Approximate values from a learned model:

At the ML-r2SCAN level, Ca₅Zn₆SiN₉ [Cm, monoclinic] (remark: without LO-TO splitting) shows a highest zone-center phonon of 790 cm-1.

At the ML-r2SCAN level, the (10-1) surface of RbHPO3F [P21/c] shows an ionization potential of 6.9 eV.

According to ML-HSE06, a chlorine atom occupying a sulfur lattice site (Cl(S)) in Ga₂TeS₂ [I4₁md, tetragonal] (remark: further charges may be stable) has a transition level above valence band (+1/0) of 2.0 eV.

According to ML-r2SCAN, LiNiAlI6 [R3] has a formation energy of -0.7 eV/atom.